These notes report only estimates from a machine-learned model of what the named methods would give, not calculations or measurements. Some random noise has been added.

The pair binding energy (neutral pair from neutral constituents, isolated defects minus complex) for a H atom occupying a Si lattice site next to interstitial Zn in zincblende SiGe (F-43m, cubic, an ordered alloy), according to estimated HSE06 hybrid DFT, is 3.52 eV.
Within estimated HSE06 hybrid DFT, the binding energy (positive if they attract) (between neutral defects) for Be on Ge's site next to Fe on Ge's site in diamond-cubic Ge (Fd-3m) comes to about 0.42 eV.
The estimated HSE06 hybrid DFT functional places the complex binding energy (neutral pair from neutral constituents, > 0 is attractive) for a substitutional Se impurity next to an interstitial Cu atom in α-Ge at about 0.5 eV.
Within the estimated HSE06 hybrid DFT approximation, the binding energy (energy released on pairing) for neutral pair from neutral constituents for F at an interstitial site adjacent to O at the Si position (Fᵢ–O_Si) in zinc blende Si₀.₅Ge₀.₅ (F4̄3m, ordered alloy) takes the value about 1.80 eV.
Note that the estimated HSE06 hybrid DFT association energy (neutral pair from neutral constituents, positive means attraction) for As on Si's site next to interstitial Cl in diamond cubic Si (Fd-3m) is about 1.0 eV.
As for diamond cubic Si (Fd-3m) containing a single zinc interstitial attached to the vacancy-dopant cluster Sb4V (remark: all defects neutral), the incremental interstitial binding energy with estimated HSE06 hybrid DFT comes out at 2.89 eV.
Applied to a monovacancy with four Be substituted in its first shell in Ge with an extra manganese atom between lattice sites attached (remark: all defects neutral), estimated HSE06 hybrid DFT gives the binding energy of the added interstitial as 2.23 eV.
Based on estimated HSE06 hybrid DFT, the binding energy (positive if they attract) (between neutral defects) for P_Si-Ag_Ge in zinc-blende Si0.5Ge0.5 (an ordered alloy) is estimated at 1.7 eV.
For the complex formed when the zinc interstitial joins a cluster of four C substituted next to a vacancy in diamond cubic Si (Fd-3m), estimated HSE06 hybrid DFT gives the neutral-interstitial binding energy as about 4.97 eV.
The estimated HSE06 hybrid DFT interstitial trapping energy for an extra chlorine atom between lattice sites held at the Mg2V cluster in Ge (germanium) (remark: all defects neutral) is about 3.3 eV.
The value we adopt for the estimated HSE06 hybrid DFT Eb (positive means attraction) for neutral defects of a nearest-neighbor Mg_Si–Ge_Si pair in elemental silicon-I is 0.09 eV.
Here the binding energy (energy cost of separating the pair) for neutral pair from neutral constituents for the H<sub>i</sub>-Na<sub>Si</sub> associate in Si-I is given by estimated HSE06 hybrid DFT as 2.40 eV.
In this work, the total neutral-cluster binding energy for a complex of one vacancy and two Al and one Se on adjoining lattice sites in diamond cubic Si (Fd-3m, cubic) at the estimated HSE06 hybrid DFT level is 5.2 eV.
With estimated HSE06 hybrid DFT, the binding energy of the complex (neutral pair from neutral constituents, positive if bound) for the Be_Ge-Cuᵢ associate in germanium is 1.12 eV.
The table lists the estimated HSE06 hybrid DFT association energy (neutral defects, energy released on pairing) for substitutional cadmium complexed with vanadium in an interstitial position in silicon as about 1.9 eV.
Using estimated HSE06 hybrid DFT, we find that the Eb (neutral defects, isolated defects minus complex) for the cobalt–hydrogen complex (Co_i–H_i) in Si is 1.95 eV.
The estimated HSE06 hybrid DFT functional places the interstitial trapping energy (energy before capture minus energy after, neutral charge states throughout) for one boron atom in an interstitial position added to a vacant site bordered by three Bi in substitutional positions in diamond-cubic Ge (Fd-3m) at about 2.6 eV.
